Machine-learning estimates, not calculations

1. cubic MgPd(110)/hexagonal Nb2GaC(0001) junction: estimated r2SCAN+rVV10 work of separation 3.42 J/m²
2. Au(001) on Hf-ended SrHfO3(010) (orthorhombic perovskite structure): estimated r2SCAN+rVV10 (remark: this method failed a lab check: a work of adhesion's change between two substrates) work of separation 1.06 J/m²
3. trigonal PtSe2(0001)/monoclinic Ag2SiS3(10-1) junction: estimated r2SCAN+rVV10 (remark: this method failed a lab check: work of separation) work of separation 0.27 J/m²
4. Pd(001) on MgO(001) (rock salt structure): estimated r2SCAN+rVV10 (remark: this method failed a lab check: a work of adhesion's change between two substrates) work of separation 1.04 J/m²
5. hexagonal HfB2(10-11)/A15 Cr3Si(111) junction: estimated r2SCAN+rVV10 work of separation 4.32 J/m²
6. tetragonal Nb21S8(100)/monoclinic TaAs2(20-1) junction: estimated r2SCAN+rVV10 work of separation 2.69 J/m²
7. AgMg(110)/WB(110) (α-MoB structure) interface: estimated r2SCAN+rVV10 (remark: this method has passed no lab check, and failed one on pairs that react) work of separation 2.45 J/m²
8. NaCl-type TbAs(100)/tetragonal HfH2(101) junction: estimated r2SCAN+rVV10 work of separation 1.48 J/m²
9. P6/mmm NbAu2(10-10) on Fm-3m NaI(110): estimated r2SCAN+rVV10 (remark: this method failed a lab check: work of separation) work of separation 1.08 J/m²
10. orthorhombic ZrPtGe(001)/face-centered cubic Au(110) junction: estimated r2SCAN+rVV10 work of separation 2.81 J/m²
11. tetragonal CoPt(100)/orthorhombic Ca2Si(001) junction: estimated r2SCAN+rVV10 (remark: this method failed a lab check: work of separation) work of separation 3.18 J/m²
12. hexagonal Tm(10-11)/monoclinic Nb6C5(110) junction: estimated r2SCAN+rVV10 work of separation 3.9 J/m²
13. hexagonal TiB2(10-11)/tetragonal Zr3Te(101) junction: estimated r2SCAN+rVV10 work of separation 2.89 J/m²
14. Pm-3m ScAl3(100) on I4/mmm NbPd3(001): estimated r2SCAN+rVV10 work of separation 5.13 J/m²
15. Al(111)/TaSi2(0001) (C40 structure) interface: estimated r2SCAN+rVV10 (remark: this method has passed no lab check, and failed one on pairs that react) work of separation 2.94 J/m²
16. tetragonal BaSe3(001)/tetragonal NiSi3P4(100) junction: estimated r2SCAN+rVV10 work of separation 0.88 J/m²
17. tetragonal LaOCl(001)/tetragonal Cu2S(101) junction: estimated r2SCAN+rVV10 work of separation 0.33 J/m²
18. hexagonal Ti(0001)/cubic PtSn2(111) junction: estimated r2SCAN+rVV10 work of separation 2.8 J/m²
19. hexagonal NbSi2(10-10)/FeSi-type PdGa(100) junction: estimated r2SCAN+rVV10 work of separation 2.86 J/m²
20. face-centered cubic Rh(111)/cubic LaSb(100) junction: estimated r2SCAN+rVV10 work of separation 2.69 J/m²
21. hexagonal MoC(10-11)/tetragonal Sn(110) junction: estimated r2SCAN+rVV10 work of separation 2.44 J/m²
22. Sc(0001)/SnO2(110) (rutile structure) interface: estimated r2SCAN+rVV10 (remark: this method failed a lab check: a work of adhesion's change between two substrates) work of separation 4.8 J/m²
23. cubic YZn(111)/hexagonal HfB2(10-11) junction: estimated r2SCAN+rVV10 work of separation 3.15 J/m²
24. cubic Cu3Au(110)/M-LiTa3O8(110) junction: estimated r2SCAN+rVV10 (remark: this method failed a lab check: work of separation) work of separation 0.75 J/m²
25. hexagonal Mg(0001)/orthorhombic ZrPtGe(100) junction: estimated r2SCAN+rVV10 work of separation 2.16 J/m²
26. tetragonal Nb4N5(001)/tetragonal ZrS(001) junction: estimated r2SCAN+rVV10 work of separation 1.58 J/m²
27. Nb(110)/ZrO2-terminated BaZrO3(001) (cubic perovskite structure) interface: estimated r2SCAN+rVV10 (remark: this method failed a lab check: a work of adhesion's change between two substrates) work of separation 1.75 J/m²
28. tetragonal NbTe4(100)/chalcopyrite AgGaTe2(101) junction: estimated r2SCAN+rVV10 (remark: this method failed a lab check: work of separation) work of separation 0.33 J/m²
29. trigonal TiTe2(0001)/rhombohedral NiS(11-20) junction: estimated r2SCAN+rVV10 work of separation 0.36 J/m²
30. monoclinic MoTe2(001)/rock-salt NbN(100) junction: estimated r2SCAN+rVV10 work of separation 1.1 J/m²
31. Ca(111)/C(001) (diamond structure) interface: estimated r2SCAN+rVV10 (remark: this method failed its lab check) work of separation 2.74 J/m²
32. cubic K2PdCl6(100)/anti-K2NiF4-type Ca4Bi2O(001) junction: estimated r2SCAN+rVV10 work of separation 0.4 J/m²